Approximate values from a learned model for materials that may not exist (not first-principles results).

Calculations on Ge31As34Se35 glass (at.%) with ML-r2SCAN+rVV10 (remark: a learned potential made the glass) yield a formation energy of -0.04 eV/atom.
Calculations on the nickel gallium tin oxide NiGa2SnO6 (R3, No. 146) (at 300 K) with ML-r2SCAN+U yield an isotopically pure lattice thermal conductivity of 11.4 W/(m K).
Calculations on Si0.76Al0.16Ti0.08O1.543N0.251 glass with ML-HSE (remark: a learned potential made the glass) yield an estimated gap with tail states of 3.69 eV.
Calculations on Fe(110) on PbO(001) (litharge structure) with ML-r2SCAN+rVV10 with HSE06 band edges yield an electron barrier of 0.56 eV.
Calculations on the cesium niobium iridium selenide Cs3Nb2IrSe11 (Cc, No. 9) with ML-HSE yield an estimated band gap of 1.71 eV.
With ML-r2SCAN+U, we obtain for the lead yttrium neptunium oxide PbYNpO6 (P312, No. 149) a shear modulus of 37.1 GPa.
With ML-r2SCAN+rVV10 with HSE06 band edges, we obtain for F on S's site in SrMg3Zn12S16 (P63mc) (in the growth that favours it most) (remark: further charges may be stable) a formation energy with Fermi level in mid gap of 1.03 eV.
With ML-r2SCAN+rVV10 with HSE06 band edges, we obtain for the Pm-3m CoAl (110)/P4mm BaTiO3 (100) interface (remark: this method failed a lab check) an electron barrier of 0.22 eV.